At the ML-r2SCAN with HSE06's shift level, amorphous Al78Nb22 oxide (remark: a learned potential made the glass; this method failed a lab check) shows an estimated Tauc gap energy E_T of 4.4 eV.
At the ML-r2SCAN with HSE06's shift level, GeTeSe glass (atomic ratio Ge:Te:Se = 38:17:45) (remark: a learned potential made the glass; this method failed a lab check) shows an estimated Tauc gap energy E_T of 1.0 eV.
According to ML-r2SCAN with HSE06's shift, GeSbTeSe glass (atomic ratio Ge:Sb:Te:Se = 22:5:17:56) (remark: a learned potential made the glass; this method failed a lab check) has an estimated Tauc gap energy E_T of 1.3 eV.
According to ML-r2SCAN with HSE06's shift, GeSiTeSe glass (atomic ratio Ge:Si:Te:Se = 20:11:35:34) (remark: a learned potential made the glass; this method failed a lab check) has an estimated Tauc gap energy E_T of 0.9 eV.
According to ML-r2SCAN with HSE06's shift, Hf–Si–O glass (28.7 at.% Hf, 4.7 at.% Si and 66.7 at.% O) (remark: a learned potential made the glass; this method failed a lab check) has an estimated Tauc gap energy E_T of 5.6 eV.
At the ML-r2SCAN with HSE06's shift level, Hf–Nb–Ga–O glass (27.6 at.% Hf, 3 at.% Nb, 2.7 at.% Ga and 66.7 at.% O) (remark: a learned potential made the glass; this method failed a lab check) shows an estimated Tauc gap energy E_T of 4.5 eV.
According to ML-r2SCAN with HSE06's shift, amorphous Te90Nb10 oxide (remark: a learned potential made the glass; this method failed a lab check) has an estimated Tauc gap energy E_T of 3.5 eV.
At the ML-r2SCAN with HSE06's shift level, Zr–Hf–O–N glass (24.4 at.% Zr, 12.5 at.% Hf, 41.6 at.% O and 21.5 at.% N) (remark: a learned potential made the glass; this method failed a lab check) shows an estimated Tauc gap energy E_T of 3.3 eV.
At the ML-r2SCAN with HSE06's shift level, amorphous Si78Y11B11 oxynitride with 18% N (remark: a learned potential made the glass; this method failed a lab check) shows an estimated Tauc gap energy E_T of 5.6 eV.
At the ML-r2SCAN with HSE06's shift level, La–Ti–Nb–Ge–O glass (18.9 at.% La, 7.5 at.% Ti, 5 at.% Nb, 4.3 at.% Ge and 64.3 at.% O) (remark: a learned potential made the glass; this method failed a lab check) shows an estimated Tauc gap energy E_T of 4.7 eV.
At the ML-r2SCAN with HSE06's shift level, GePTeSe glass (atomic ratio Ge:P:Te:Se = 49:22:19:10) (remark: a learned potential made the glass; this method failed a lab check) shows an estimated Tauc gap energy E_T of 0.4 eV.
At the ML-r2SCAN with HSE06's shift level, amorphous Al75B19Ta6 oxide (remark: a learned potential made the glass; this method failed a lab check) shows an estimated Tauc gap energy E_T of 5.5 eV.
According to ML-r2SCAN with HSE06's shift, amorphous Nb39Pd28Hf18Pb15 oxide (remark: a learned potential made the glass; this method failed a lab check) has an estimated Tauc gap energy E_T of 3.6 eV.
At the ML-r2SCAN with HSE06's shift level, Si–Zr–P–O glass (23.9 at.% Si, 5.2 at.% Zr, 3.6 at.% P and 67.3 at.% O) (remark: a learned potential made the glass; this method failed a lab check) shows an estimated Tauc gap energy E_T of 6.1 eV.
At the ML-r2SCAN with HSE06's shift level, WSbSeS glass (atomic ratio W:Sb:Se:S = 51:8:16:25) (remark: a learned potential made the glass; this method failed a lab check) shows an estimated Tauc gap energy E_T of 2.1 eV.
According to ML-r2SCAN with HSE06's shift, Ge–Ba–Bi–Si–O glass (16.3 at.% Ge, 10.2 at.% Ba, 6.8 at.% Bi, 4.5 at.% Si and 62.1 at.% O) (remark: a learned potential made the glass; this method failed a lab check) has an estimated Tauc gap energy E_T of 4.3 eV.
At the ML-r2SCAN with HSE06's shift level, Si–Mg–W–Hf–O–N glass (22.9 at.% Si, 9 at.% Mg, 4.5 at.% W, 4.5 at.% Hf, 22.4 at.% O and 36.6 at.% N) (remark: a learned potential made the glass; this method failed a lab check) shows an estimated Tauc gap energy E_T of 3.8 eV.
According to ML-r2SCAN with HSE06's shift, WAsS glass (atomic ratio W:As:S = 17:33:50) (remark: a learned potential made the glass; this method failed a lab check) has an estimated Tauc gap energy E_T of 1.7 eV.
According to ML-r2SCAN with HSE06's shift, Hf–Al–Ti–Mg–O glass (17.2 at.% Hf, 7.9 at.% Al, 7.2 at.% Ti, 3.6 at.% Mg and 64.2 at.% O) (remark: a learned potential made the glass; this method failed a lab check) has an estimated Tauc gap energy E_T of 4.4 eV.
At the ML-r2SCAN with HSE06's shift level, Hf–Bi–Si–O glass (23.6 at.% Hf, 5.5 at.% Bi, 5.1 at.% Si and 65.8 at.% O) (remark: a learned potential made the glass; this method failed a lab check) shows an estimated Tauc gap energy E_T of 4.5 eV.
At the ML-r2SCAN with HSE06's shift level, amorphous Al47Sr29Ti15Te9 oxide (remark: a learned potential made the glass; this method failed a lab check) shows an estimated Tauc gap energy E_T of 4.5 eV.
At the ML-r2SCAN with HSE06's shift level, amorphous Ag61S20Te19 (remark: a learned potential made the glass; this method failed a lab check) shows an estimated Tauc gap energy E_T of 1.1 eV.
At the ML-r2SCAN with HSE06's shift level, amorphous Si72Zr16B12 oxynitride with 35% N (remark: a learned potential made the glass; this method failed a lab check) shows an estimated Tauc gap energy E_T of 4.1 eV.
According to ML-r2SCAN with HSE06's shift, B–Si–Ti–Al–O glass (12.7 at.% B, 12.3 at.% Si, 6.5 at.% Ti, 4.7 at.% Al and 63.8 at.% O) (remark: a learned potential made the glass; this method failed a lab check) has an estimated Tauc gap energy E_T of 4.7 eV.